Approximate values from a learned model for possibly hypothetical materials (not simulated directly)

Calculations on Au₂ZnSnTe₂Se₂ [C2, No. 5] with ML-r2SCANh yield an ε∞ of 9.3.
Calculations on BaPtTeO₆ [P312, No. 149] with ML-HSE yield an ε∞ of 3.75.
With ML-r²SCAN, we obtain for barium zirconium sulfide (Ba₂ZrS₄) [P3̄m1, No. 164] an ε∞ of 6.13.
With ML-r²SCAN, we obtain for LuHfSbO₆ [Cc, No. 9] an ε∞ of 4.01.
Calculations on ordered Ba₀.₅Sr₀.₅ZrSe₀.₅S₂.₅ [Pmc2₁, No. 26] with ML-r2SCANh yield an ε∞ of 7.20.
With ML-r2SCAN+U and HSE06, we obtain for Ni₃VO₄(PO₄) [C2/m, No. 12] an ε∞ of 3.96.
With ML-r²SCAN, we obtain for Mg2ZrO4 [C2/m] an ε∞ (r2SCAN) of 3.29.
Calculations on yttrium tungsten oxide (Y₆WO₁₂) [R3̄, No. 148] with ML-r²SCAN yield an ε∞ (r2SCAN) of 4.20.
With ML-HSE06, on the structure from r2SCAN, we obtain for Er2Si2S7 [C2/m] an electronic contribution to the relative permittivity at the HSE06 level of 4.86.
With ML-r²SCAN, we obtain for Li2Ca4SiSnAs6 [C2/m] an ε∞ of 9.4.
With ML-HSE, we obtain for strontium gallium oxide (SrGa₁₂O₁₉) [P6₃mc, No. 186] an ε∞ of 3.69.
Calculations on LiRhP2O7 [P21] with ML-HSE yield an ε∞ of 3.21.
With ML-r²SCAN, we obtain for Si₃Sb₄ [I4̄2m, No. 121] an ε∞ (r2SCAN) of 16.6.
Calculations on Ag₃Au₃P₂S₈ [P1, No. 1] with ML-r2SCANh yield an ε∞ of 6.45.
With ML-r2SCAN+U+rVV10 and HSE06, we obtain for thallium calcium manganese bromide (TlCaMnBr₅) [C2/c, No. 15] an ε∞ of 3.26.
Calculations on NbAsO₄ [Pnna, No. 52] with ML-r²SCAN yield an ε∞ (r2SCAN) of 5.07.